Estimated by a model fitted to DFT

## Si (space group Fd-3m), Zr migration by the interstitial mechanism, diamond-cubic, charge 0
ML-estimated r2SCAN results
migration barrier: 2.22 eV

## orthorhombic NiSi (space group #62), interstitial fluorine diffusion
ML-predicted r2SCAN results
migration barrier: 0.74 eV

## WSe2 (space group P63/mmc), H migration by the interstitial mechanism, bulk 2H, charge -1
ML-predicted r2SCAN results
migration barrier: 0.87 eV

## rhombohedral LaAlO3 (space group #167), interstitial tantalum diffusion, 1+ charge state
surrogate HSE06 results
migration barrier: 1.46 eV

## anatase TiO2 (space group #141), interstitial iodine diffusion, 1- charge state
ML-r2SCAN results
migration barrier: 0.98 eV

## zincblende ZnS (space group #216), vacancy-assisted diffusion of substitutional tin on zinc sites, neutral charge state
estimated r2SCAN results
migration barrier: 1.64 eV

## rutile GeO2 (space group #136), interstitial arsenic diffusion, 1- charge state
surrogate r2SCAN results
migration barrier: 1.01 eV

## zincblende CdTe (space group #216), interstitial platinum diffusion, neutral charge state
ML-predicted HSE06 results
migration barrier: 0.67 eV

## zincblende GaAs (space group #216), vacancy-assisted diffusion of substitutional sulfur on arsenic sites, neutral charge state
estimated r2SCAN results
migration barrier: 2.55 eV

## Ge (space group Fd-3m), Ni migration by the interstitial mechanism, diamond-cubic, charge +1
ML-estimated r2SCAN results
migration barrier: 0.1 eV

## tetragonal ZrO2 (space group #137), vacancy-assisted diffusion of substitutional chlorine on oxygen sites, 1- charge state
ML-HSE06 results
migration barrier: 3.07 eV

## monoclinic HfO2 (space group #14), interstitial tungsten diffusion, 4+ charge state
ML-predicted HSE06 results
migration barrier: 2.62 eV

## Al2O3 (space group R-3c), P migration by the vacancy mechanism, corundum, on O's site, paired with a vacancy of O, charge +1
surrogate r2SCAN results
migration barrier: 2.76 eV

## rutile SnO2 (space group #136), vacancy-assisted diffusion of substitutional iodine on oxygen sites, 3+ charge state
ML-r2SCAN results
migration barrier: 2.45 eV

## SiO2 (space group P3221), I migration by the vacancy mechanism, α-quartz, on O's site, paired with a vacancy of O, charge +1
ML-predicted r2SCAN results
migration barrier: 4.69 eV

## diamond-cubic C (space group #227), interstitial rhenium diffusion, 3+ charge state
ML-predicted r2SCAN results
migration barrier: 3 eV